Estimates for ideal, clean interfaces

Q: What does surrogate r2SCAN+rVV10 give for I$\bar{4}$2d AgGaS$_2$(101) grown on Fm$\bar{3}$m Li$_2$Se(110)?
A: The work of separation W$_{sep}$ is 0.85 J m-2.

Q: What does surrogate r2SCAN+rVV10 give for Fm-3m ErSb(100) on F-43m BeSe(110) (remark: this method failed a lab check: work of separation)?
A: The work of separation W$_{sep}$ is 0.42 J m-2.

Task: estimate the surrogate r2SCAN+rVV10 result for P-62m Pd2Ge(10-10) on P4/mmm NbRu(101).
Answer: work of separation W$_{sep}$ 3.84 J m-2

Task: estimate the surrogate r2SCAN+rVV10 result for P$\bar{3}$1c Ti$_3$O(0001) grown on Pm$\bar{3}$m PdCu$_3$(100).
Answer: work of separation W$_{sep}$ 4.82 J m-2

Task: estimate the surrogate r2SCAN+rVV10 result for Pm-3m ScPt(110) on I4/mmm Ca2ZnN2(110) (remark: this method failed a lab check: work of separation).
Answer: work of separation W$_{sep}$ 2.13 J m-2

Q: What does surrogate r2SCAN+rVV10 give for Fd$\bar{3}$m YPt$_2$(110) grown on Fd$\bar{3}$m HfMo$_2$(110)?
A: The work of separation W$_{sep}$ is 4.73 J m-2.

Task: estimate the surrogate r2SCAN+rVV10 result for Cmc2$_1$ Ge$_2$ON$_2$(010) grown on P6$_3$mc ZnO(10$\bar{1}$0).
Answer: work of separation W$_{sep}$ 2.55 J m-2

Task: estimate the surrogate r2SCAN+rVV10 result for Fm$\bar{3}$m TiN(100) grown on Pnma Nb$_2$C(201).
Answer: work of separation W$_{sep}$ 3.37 J m-2

Q: What does surrogate r2SCAN+rVV10 give for P6$_3$/mmc NiAs(10$\bar{1}$0) grown on P2$_1$2$_1$2 Pd$_7$Se$_4$(010)?
A: The work of separation W$_{sep}$ is 1.86 J m-2.

Q: What does surrogate r2SCAN+rVV10 give for P4/nmm BaHCl(001) grown on Fdd2 Ba$_3$P$_4$(010)?
A: The work of separation W$_{sep}$ is 0.31 J m-2.

Task: estimate the surrogate r2SCAN+rVV10 result for Fm$\bar{3}$m RbF(100) grown on R$\bar{3}$m TlBiS$_2$(01$\bar{1}$2).
Answer: work of separation W$_{sep}$ 0.22 J m-2

Task: estimate the surrogate r2SCAN+rVV10 result for Re(0001) on Ti-terminated Ti$_2$AlN(0001) (211 MAX type) (remark: this method has passed no lab check, and failed one on pairs that react).
Answer: work of separation W$_{sep}$ 5.55 J m-2